fwiw the ML-estimated mean atomic volume of P4/nmm KSrSb is 38.6 Å³

fwiw the ML-estimated mean atomic volume of HoSb₂CCl₁₄ is 29.4 Å³